These calculated values have been blurred a little, so none is exact

Q: What does approximate HSE06 give for a pair made of substitutional P on the Si site and substitutional P on the Si site in zinc-blende silicon carbide?
A: The E_bind (> 0 is attractive) for neutral defects is -0.26 eV.

Task: estimate the approximate HSE06 result for a pair made of substitutional Na on the Zn site and substitutional Na on the Zn site in ZnO (zinc oxide) (remark: a level of Na_Zn may be missing).
Answer: E_bind (> 0 is attractive) for Na_Zn⁻ + Na_Zn⁻ → (Na_Zn–Na_Zn)²⁻ -0.63 eV